Estimates, from a fitted model

Columns: ML-estimated polycrystalline bulk modulus [GPa]; ML-estimated shear modulus [GPa]; ML-estimated volume per atom [Å³]; ML-estimated formation enthalpy [eV/atom]; ML-estimated Debye temperature Θ_D [kelvin]
Be0.96Mg0.04Se, 86 50 17.41 -1.0 436
LaCr13, 153 76 13.51 0.11 468
CuNi2S3, 99 34 15.21 -0.43 325
C2/m TbYO3, 153 72 14.16 -3.9 439
F19K3Mg2Sb2Sr, 37.2 21 14.64 -3.1 312
ordered K0.5Na0.5O (#12), 43.4 22 15.36 -1.3 387
Fe4Sb12Tb, 92 56 22.1 -0.21 301
Sr3EuZn6Sb7, 43.6 20 27.6 -0.65 206
Mg0.31Mn0.69Fe2O4, 161 57 10.90 -1.9 527
Al3FO4, 186 110 9.45 -3.6 853
CrO3Ti, 179 90 10.10 -2.8 624
Ba2Mn7O18, 87 44 12.27 -2.1 395
As2Ga2In, 54 31 23.1 -0.27 251
SrBa2WN4, 73 34 19.26 -1.1 270
Nb3Y, 122 27 20.6 0.00 214
CdTe0.98S0.02, 41.9 14 33.1 -0.51 158